| Compound | Space group | System | Theory | Remark | Result |
|---|---|---|---|---|---|
| amorphous Mo91Nb9 oxide | - | - | ML-r2SCAN | a learned potential made the glass | dielectric constant κ (static) 14.4 |
| Cu1 O8 P2 Ra1 | C2/m, no. 12 | - | ML-HSE06 | - | predicted VBM–CBM gap 1.49 eV |
| Cu1 F4 Rb2 | Cmce, no. 64 | - | ML-r2SCAN | - | elastic shear modulus 16.9 GPa |
| CaCu2P4 | Fddd | (010) surface | ML-r2SCAN | - | vacuum work function 4.17 eV |
| cubic ZnGa2O4(100) on top of cubic HfO2(110), fit 2 | - | - | ML-r²SCAN+rVV10 with HSE06 band edges | - | valence-band edge of ZnGa2O4 above that of HfO2 -0.91 eV |
| Ca1 O6 Pt1 Sr3 | R-3c, no. 167 | - | ML-HSE06 | - | predicted VBM–CBM gap 4.30 eV |
| amorphous Ge32Sb19Al8Se28S13 | - | - | ML-r²SCAN+D3 | a learned potential made the glass | energy of formation (E_form) -0.21 eV/atom |
| GdAs3O9 | P21/m | - | ML-HSE06+D3 | - | predicted VBM–CBM gap 5.12 eV |
| 4H-SiC–amorphous Sn0.8Al0.2O1.9 interface | - | - | ML-r²SCAN with hybrid band edges | a learned potential made the glass; this method failed a lab check | electron injection barrier -1.79 eV |
| Fe1 Ga2 Gd1 | Cmmm, no. 65 | - | ML-r2SCAN | - | bulk elastic modulus 89 GPa |
| RhRuP | P-62m | - | ML-r2SCAN | without LO-TO splitting | highest phonon wavenumber at q = 0 (without LO–TO splitting) 390 cm-1 |
| CrW2TeO12 | P1 | (10-2) surface, from the bulk band edges | ML-r2SCAN | - | VBM depth below vacuum 9.01 eV |
| In1 K1 Se3 Zn1 | Cmcm, no. 63 | - | ML-r²SCAN, without spin-orbit coupling, over all directions | - | me* 0.207 m_e |
| C3 Ir1 Zn4 | Pm, no. 6 | - | ML-r2SCAN | - | elastic shear modulus 59 GPa |
| Ca5 Ge2 Te2 | Cmce, no. 64 | - | ML-r²SCAN+rVV10 | - | hole effective mass mp* 0.77 m_e |
| Ba1 Lu1 Se1 Sn2 Y1 | I-4m2, no. 119 | - | ML-r²SCAN+rVV10 | - | formation energy from the elements -1.23 eV/atom |
| junction between In0.5625Ga0.4375As and Zn0.375Cd0.625S, (110) orientation, at the in-plane lattice constant of GaAs | - | - | ML-HSE06 with spin–orbit coupling | this method failed a lab check | conduction-band edge of Zn0.375Cd0.625S above that of In0.5625Ga0.4375As 0.04 eV |
| ZrRhGa | Pnma | (101) surface | ML-r2SCAN | - | surface energy σ 1.62 J/m² |
| ReTe2Cl4 | I-4 | - | ML-r²SCAN+rVV10 | - | hole effective mass mp* 9.5 m_e |
| TiSi2(111) (Fddd)/rhombohedral Bi2GeTe4(0001) interface | - | - | ML-r²SCAN+rVV10 | this method failed a lab check | work of separation (WoS) 0.42 J/m² |
| Na1 Nb1 Se2 | P63/mmc, no. 194 | interstitial sulfur atom | an ML model of the study of a defect (r²SCAN+rVV10, against HSE06's band edges) | further charges may be stable | defect formation enthalpy at mid-gap EF under the growth conditions most favourable to the defect 2.71 eV |
| Al3 As4 Ga1 | P-43m, no. 215 | lithium atom occupying a gallium lattice site, in the growth environment that most promotes this defect | ML-r²SCAN with HSE06 band edges | further charges may be stable | midgap formation energy 1.30 eV |
| Sc5GaAl2 | I4/mcm | (332) surface | ML-r2SCAN | - | surface energy σ 1.43 J/m² |
| Al0.36Si0.26La0.23Ta0.15O1.78 glass | - | - | ML-r2SCAN | a learned potential made the glass | energy of formation (E_form) -3.22 eV/atom |